Surrogate-model predictions

ML-predicted r2SCAN+rVV10 gives orthorhombic BaPd(111) covered by hexagonal Pm(0001) an interfacial work of separation of 1.76 J/m².
ML-predicted r2SCAN+rVV10 gives cubic Tl2PtCl6(111) covered by cubic C(111) an interfacial work of separation of 0.3 J/m².
ML-predicted r2SCAN+rVV10 predicts that P63/mmc Hf(10-11) on P63/mmc K3P(10-10) (remark: this method failed a lab check: work of separation) has an interfacial work of separation of 1.14 J/m².
ML-predicted r2SCAN+rVV10 predicts that hcp Os(0001) covered by hexagonal Pm(0001) has an interfacial work of separation of 3.96 J/m².
ML-predicted r2SCAN+rVV10 gives Cmcm LaRh(010) on Fm-3m ScSb(100) an interfacial work of separation of 1.44 J/m².
ML-predicted r2SCAN+rVV10 gives Pnma ZrPtGe(100) on Pm-3m MgAu(111) an interfacial work of separation of 2.71 J/m².
ML-predicted r2SCAN+rVV10 predicts that a V(110)/ZrSiO4(101) stack (remark: this method failed a lab check: a work of adhesion's change between two substrates) has an interfacial work of separation of 1.97 J/m².
ML-predicted r2SCAN+rVV10 gives C15 YRh2(110) covered by bcc Nb(110) an interfacial work of separation of 4.32 J/m².
ML-predicted r2SCAN+rVV10 predicts that orthorhombic Co2Si(100) covered by hexagonal Zr5Ge3(10-10) has an interfacial work of separation of 4.95 J/m².
ML-predicted r2SCAN+rVV10 gives cubic RuSi(110) covered by B20 PdGa(110) (remark: this method failed a lab check: work of separation) an interfacial work of separation of 3.66 J/m².
ML-predicted r2SCAN+rVV10 predicts that Im-3m Na(111) on R-3 MgTiO3(0001) (remark: this method failed a lab check: work of separation) has an interfacial work of separation of 1.08 J/m².
ML-predicted r2SCAN+rVV10 gives tetragonal Ti2N(111) covered by γ′-Cu3Al(100) an interfacial work of separation of 3.3 J/m².